Predictions of a model fitted to DFT for possibly hypothetical materials (not simulated directly)

| Compound | Space group | Functional | Remark | Predicted band gap [eV] |
|---|---|---|---|---|
| CsLu2ZnTeS3 | Cmc2_1, #36 | ML-HSE06 | - | 0.00 |
| AgCoPtO4 | P1 | ML-HSE06 | - | 2.34 |
| Ca3Sc4O9 | Cc, #9 | ML-DD-r2SCANH with spin-orbit coupling | - | 6.41 |
| Rb2Cd2Bi2Te5S | C2/m | ML-HSE06 | - | 1.58 |
| MgAl4Si2Ge2P9 | Pnnm, #58 | ML-HSE06 | - | 0.32 |
| K3Mg2SbO6 | C2/m | ML-G0W0 with spin-orbit coupling | - | 6.04 |
| BaBOF3 | P2_1/c, #14 | ML-HSE06 | - | 9.31 |
| InZr2SiN5 | Cm, #8 | ML-G0W0 with spin-orbit coupling | - | 2.55 |
| Cu2Ru2O5 | P2_1, #4 | ML-HSE06 | - | 0.69 |
| LiAuAl2Se4 | I-42m | ML-HSE06 | - | 2.08 |
| KLaZnSe3 | Cmcm, #63 | ML-HSE06 | - | 2.99 |
| Cs2AgInBr6 | Fm-3m | ML-HSE06 | - | 1.29 |
| Pb4Bi2O | I4/mmm | ML-G0W0 from HSE06 with spin-orbit coupling | - | 0.00 |
| YbBiBr6 | R3, #146 | ML-HSE06 | - | 2.17 |
| TaNbIn2Ni4O12 | R3, #146 | ML-DD-r2SCANH with spin-orbit coupling | - | 4.37 |
| AlMo2(BO3)3 | P-3c1, #165 | ML-HSE06 | - | 3.96 |
| Li2Y2Se3S | P2, #3 | ML-HSE06 | - | 2.42 |
| Al3H6B2Ac3P5O20 | P21 | ML-HSE06 | - | 3.65 |
| Bi3Te2S2 | R-3m, #166 | ML-HSE06 | - | 0.00 |
| LiAgFe2O4 | Pc, #7 | ML-HSE06 | - | 3.14 |
| Mg8BeZn22CdS32 | I-42m, #121 | ML-HSE06 | - | 3.56 |
| K2SnSeBr2 | Fmmm, #69 | ML-G0W0 with spin-orbit coupling | - | 2.20 |
| Cu4CdZnGe2S8 | P-42m | ML-HSE06+D3 | - | 1.65 |
| YbSi6As8Se5 | P1, #1 | ML-DD-RSH-CAM with spin-orbit coupling | - | 1.65 |
| Th2V3Tc | R-3m, #166 | ML-HSE06 | - | 0.00 |
| KFeSb2O7 | P2_1/c, #14 | ML-HSE06 | - | 3.31 |
| PtBr2F2 | Pmna, #53 | ML-GW (G0W0 from r2SCAN) | - | 2.41 |
| LiCaP3O9 | P-1, #2 | ML-HSE06 | - | 7.76 |
| SrTm2Se4 | P-1 | ML-G0W0 with spin-orbit coupling | 4f levels left out | 2.82 |
| KRbMnCl4 | P2_1/m, #11 | ML-HSE06 | - | 5.43 |
| Ca14Cd3WO20 | Cm, #8 | ML-GW (G0W0 from r2SCAN) | - | 4.66 |
| Pb2MgO5 | Cmcm, #63 | ML-HSE06 | - | 1.56 |